# Surrogate-model predictions for materials that may not exist (not first-principles results)

ML-r2SCAN+rVV10 with HSE06 band edges predicts that trigonal La₂O₂S(0001) with a trigonal PtS₂(0001) overlayer has a conduction offset (film less substrate) of -2.98 eV.